{"compound": "Zn₂Si₃GeP₂Se₇", "space_group": "No. 141", "method": "ML-r2SCAN", "electron effective mass [electron masses]": 0.57}
{"compound": "AcSbSe₃", "space_group": "No. 11", "method": "ML-r2SCAN and r2SCAN+rVV10", "electronic permittivity": 11.1}
{"compound": "Ge/In₀.₀₆₂₅Ga₀.₉₃₇₅Sb, pseudomorphic on InSb(001)", "method": "ML-HSE06 + SOC", "remark": "this method failed a lab check", "hole barrier from the first layer into the second [eV]": 0.30}
{"compound": "Ca4AgAu5", "space_group": "P4/mmm", "method": "ML-r2SCAN", "estimated band gap [eV]": 0.00}
{"compound": "AgGaSe₃", "space_group": "No. 15", "method": "ML-r2SCAN+rVV10", "electron effective mass [electron masses]": 0.42}
{"compound": "Sc₄Al₁₂Ga₃BN₂₀", "space_group": "No. 146", "method": "ML-HSE06", "estimated band gap [eV]": 4.25}
{"compound": "SnSbF₅", "space_group": "No. 9", "method": "ML-r2SCAN", "shear modulus [GPa]": 9.2}
{"compound": "KCd2Bi2", "space_group": "P4/nmm", "method": "ML-r2SCAN, quasi-harmonic to first order", "mean linear thermal expansion at 300 K by r2SCAN [10⁻⁶/K]": 22.2}
{"compound": "amorphous B66Y22Sr8Si4 oxynitride with 43% N", "method": "ML-r2SCAN", "remark": "a learned potential made the glass", "static dielectric constant": 9.5}
{"compound": "HfZr3Mn20V4Cr12", "space_group": "R3", "method": "ML-r2SCAN", "formation energy [eV per atom]": 0.01}
{"compound": "amorphous Al₂O₃ with a crystalline VWC₂ metal gate, with 4.5 interfacial O atoms per nm²", "method": "ML-r2SCAN", "remark": "a learned potential made the glass", "unrelaxed work of separation [J/m²]": 2.12}
{"compound": "Si₀.₅₈Ca₀.₄₂O₁.₅₈ glass", "method": "ML-r2SCAN+rVV10", "remark": "a learned potential made the glass", "Young's modulus [GPa]": 70}
{"compound": "YLu₄InO₁₀", "space_group": "No. 31", "method": "ML-r2SCAN", "estimated band gap [eV]": 3.02}
{"compound": "Ti6N5", "space_group": "C2/m", "method": "ML-r2SCAN", "formation energy [eV per atom]": -1.85}
{"compound": "FeLa₂O₄", "space_group": "No. 2", "method": "ML-r2SCAN+U and HSE06", "electronic permittivity": 4.47}
{"compound": "amorphous Ti45Al43Hf12 oxide", "method": "ML-r2SCAN+rVV10", "remark": "a learned potential made the glass", "density [g/cm³]": 4.48}
{"compound": "Li₃LaSb₂", "space_group": "No. 164", "method": "ML-r2SCAN", "bulk modulus [GPa]": 43.3}
{"compound": "ordered Cs₀.₅K₂Rb₀.₅AlF₆", "space_group": "No. 160", "method": "ML-r2SCAN", "bulk modulus [GPa]": 37.6}
{"compound": "Fm-3m Ir(111) on I4/mmm Ba2PbO4(112), fit 3", "method": "ML-r2SCAN+rVV10 with HSE06 band edges", "remark": "this method failed a lab check", "electron barrier [eV]": 0.17}
{"compound": "LuB₃O₆", "space_group": "No. 29", "method": "ML-r2SCAN", "estimated band gap [eV]": 6.25}
{"compound": "Ce5Y3N8", "space_group": "R-3m", "system": "(0001) surface", "method": "an ML model of the study of adsorption in HSE06+D4 (starting from r2SCAN's structures)", "adsorption energy of H by HSE06+D4 [eV]": -1.08}
{"compound": "Zr₃Ru₄Si(11-20) slab", "space_group": "No. 166", "method": "ML-r2SCAN", "work function [eV]": 4.11}
{"compound": "Ta₄BC₂", "space_group": "No. 63", "system": "pair of C_Ta and Ta_C antisite defects, charge: 0", "method": "ML-r2SCAN", "energy to exchange two nearby atoms [eV]": 11.86}
{"compound": "BaCa6Mg3Al2Cu9Sn12", "space_group": "P1", "method": "ML-r2SCAN", "plasma frequency [eV]": 3.15}
{"compound": "amorphous SiO₂/HfO₂ gate stack with 50% Nb–50% Te oxide dipole layer", "method": "ML-r2SCAN", "remark": "a learned potential made the glass; this method failed a lab check; the HfO2 is largely crystalline", "threshold shift [V]": -0.635}
{"compound": "AlCo₅As₃", "space_group": "No. 63", "method": "ML-r2SCAN", "phonon-limited resistivity at 300 K [μΩ cm]": 68}
{"compound": "AgCu₃GaS₅", "space_group": "No. 1", "system": "neutral missing S atom, S-rich regime", "method": "ML-r2SCAN", "formation energy [eV]": 1.16}
{"compound": "burnt lime (CaO)", "space_group": "No. 225", "system": "(110) surface", "method": "ML-r2SCAN", "ionization energy [eV]": 4.10}
{"compound": "MgAl₂HfN₄", "space_group": "No. 7", "method": "ML-r2SCAN", "formation energy [eV per atom]": -1.55}
{"compound": "EuSn₃I₈(01-12) slab", "space_group": "No. 166", "method": "ML-r2SCAN+rVV10", "surface energy [J/m²]": 0.19}
{"compound": "CaBr₂·2H₂O", "space_group": "No. 12", "method": "ML-r2SCAN+rVV10", "remark": "without LO-TO splitting", "highest zone-center phonon [cm⁻¹]": 3686}
{"compound": "Ca2SnHfO6", "space_group": "R3", "method": "ML-r2SCAN", "bulk modulus [GPa]": 153}